Estimated by a model fitted to DFT

1. Fm-3m HfN(100) on P63/mmc Ti2AlN(10-10): ML-r²SCAN+rVV10 work of separation W_sep 1.4 J m-2
2. HoS(100)/ScPt(110) stack: ML-r²SCAN+rVV10 work of separation W_sep 1.6 J m-2
3. NbSe₂(0001)/Ni₃Sn₄(20-1) stack: ML-r²SCAN+rVV10 work of separation W_sep 1 J m-2
4. I4/mmm WSi2(110) on P4/mmm NbRu(101): ML-r²SCAN+rVV10 work of separation W_sep 4.8 J m-2
5. Nb₃Au(111)/CuCl(111)A stack: ML-r²SCAN+rVV10 (remark: this method failed a lab check: work of separation) work of separation W_sep 2.4 J m-2
6. P4/nmm HfSiS(001) on Cmc21 Ge2ON2(010): ML-r²SCAN+rVV10 (remark: this method failed a lab check: work of separation) work of separation W_sep 0.5 J m-2
7. NiB(010)/FeSe₂(101) stack: ML-r²SCAN+rVV10 (remark: this method failed a lab check: work of separation) work of separation W_sep 1.3 J m-2
8. Fm-3m Cu(111) on I-42d CuGaSe2(110): ML-r²SCAN+rVV10 (remark: this method failed a lab check: work of separation) work of separation W_sep 1.5 J m-2
9. WC(10-10)/GaSb(111)B stack: ML-r²SCAN+rVV10 (remark: this method failed a lab check: work of separation) work of separation W_sep 1.7 J m-2
10. Sb₂TeSe₂(0001)/InN(0001)A stack: ML-r²SCAN+rVV10 work of separation W_sep 0.8 J m-2
11. TlAlF₄(001)/Sr₂B₂O₅(001) stack: ML-r²SCAN+rVV10 work of separation W_sep 0.5 J m-2
12. Tl(0001) in contact with Y-terminated YB₂(0001): ML-r²SCAN+rVV10 (remark: this method has passed no lab check, and failed one on pairs that react) work of separation W_sep 1.6 J m-2
13. Pm-3m Fe4N(100) on P4/nmm CuMnAs(100): ML-r²SCAN+rVV10 work of separation W_sep 3.3 J m-2
14. Ba₂BiSbO₆(10-14)/InOF(101) stack: ML-r²SCAN+rVV10 work of separation W_sep 1.6 J m-2
15. Ti(10-10)/MoGe₂(100) stack: ML-r²SCAN+rVV10 work of separation W_sep 4.3 J m-2
16. Ta₅N₆(10-10)/AgTcO₄(001) stack: ML-r²SCAN+rVV10 (remark: this method failed a lab check: work of separation) work of separation W_sep 3.1 J m-2